Machine-learning estimates, not calculations

formula; space group; system; theory; remark; ε(-2/0) − Ev [eV]
quartz (SiO2); P3221; Al substituting for Si complexed with a H interstitial (Al_{Si}–H_{i}); estimated HSE06; shallow levels aren't counted; 6.41